These calculated values have been blurred a little, so none is exact.

For Cu(i) diffusion in bulk 2H-tungsten diselenide (P63/mmc, q = +1), the migration barrier (within the (0 0 1) plane) at the approximate DFT (r2SCAN) level of theory is about 0.9 eV.
Checked the approximate DFT (r2SCAN) migration barrier (along [0 1 0]) for H(i) diffusion in θ-alumina (C2/m, q = +1) and got 0.04 eV.
The short answer is that the approximate hybrid DFT (HSE06) migration barrier (in all three dimensions) for S migration by the interstitial mechanism in AlAs (F-43m, zinc-blende, charge -2) is 1.35 eV.
Going by approximate DFT (r2SCAN), the migration barrier (in all three dimensions) for Br(i) diffusion in rutile germanium dioxide (P42/mnm, q = -1) should be about 1.28 eV.
For Li(i) diffusion in zinc-blende cadmium telluride (F-43m, q = +1), the approximate DFT (r2SCAN) migration barrier (in all three dimensions) is about 0.03 eV.
Checked the approximate hybrid DFT (HSE06) migration barrier (along [0 0 1]) for He(i) diffusion in rutile titanium dioxide (P42/mnm, q = 0) and got 0.00 eV.
Within approximate hybrid DFT (HSE06), the migration barrier (within the (0 0 1) plane) for Y migration by the vacancy mechanism in AlN (P63mc, wurtzite, on Al's site, paired with a vacancy of Al, charge -3) comes to 2.6 eV.
For Cr(i) diffusion in 4H-silicon carbide (P63mc, q = +1, unpaired electrons: 1) (remark: If the spin changes on the way, to 3 unpaired electrons, the barrier in r2SCAN could be as low as 3.01 eV; If the spin changes on the way, to 3 unpaired electrons, the barrier in HSE06 could be as low as 3.01 eV; If the spin changes on the way, to 5 unpaired electrons, the barrier in r2SCAN in the smaller cell could be as low as 3.12 eV), approximate hybrid DFT (HSE06) gives the migration barrier (within the (0 0 1) plane) as 3.2 eV.
Our approximate DFT (r2SCAN) estimate of the migration barrier (in all three dimensions) for H migration by the interstitial mechanism in LaAlO3 (R-3c, rhombohedral, charge +1) is about 0.40 eV.
Our approximate DFT (r2SCAN) estimate of the migration barrier (in all three dimensions) for B(i) diffusion in 3C-silicon carbide (F-43m, q = +3) is about 3.22 eV.
Within the approximate DFT (r2SCAN) approximation, the migration barrier (in all three dimensions) for In(i) diffusion in fluorite-type calcium fluoride (Fm-3m, q = +1) (remark: r2SCAN's barrier changed by -0.34 eV from the smaller supercell to the larger, so it may not be converged in the cell's size) takes the value about 1.6 eV.
The approximate hybrid DFT (HSE06) data give the migration barrier (in all three dimensions) for N(i) diffusion in bixbyite yttrium oxide (Ia-3, q = -3) (remark: In r2SCAN a form with the displaced host atom further from the guest, or the host further rearranged, lies up to 0.3 eV below the lowest compact form) as 1.8 eV.
Our approximate DFT (r2SCAN) estimate of the migration barrier (within the (0 0 1) plane) for Au(i) diffusion in hexagonal boron nitride (P63/mmc, q = +1) is about 0.6 eV.
Approximate DFT (r2SCAN) predicts the migration barrier (within the (0 0 1) plane) for the As–vacancy pair moving on the N sublattice in WC-type tantalum nitride (P-6m2) to be about 5.39 eV.
The approximate DFT (r2SCAN) migration barrier (in all three dimensions) for the vanadium–vacancy pair moving on the Ta sublattice in rock-salt tantalum carbide (Fm-3m) (remark: The lowest form has the vacancy as far from the guest as the definition allows, so they may repel, and be kept together only by the definition) is 5.17 eV.
Estimated migration barrier (in all three dimensions) for Hf migration by the interstitial mechanism in LaAlO3 (R-3c, rhombohedral, charge +4) (remark: In r2SCAN a form with the displaced host atom further from the guest, or the host further rearranged, lies up to 0.5 eV below the lowest compact form) (approximate DFT (r2SCAN)): about 2.88 eV.
The entry for B(i) diffusion in zinc-blende ZnS (F-43m, q = -1) records the approximate hybrid DFT (HSE06) migration barrier (in all three dimensions) as about 1.11 eV.
The entry for S migration by the vacancy mechanism in SiC (P63mc, 4H, on Si's site, paired with a vacancy of Si, charge +1, unpaired electrons: 1) records the approximate hybrid DFT (HSE06) migration barrier (within the (0 0 1) plane) as about 5.89 eV.
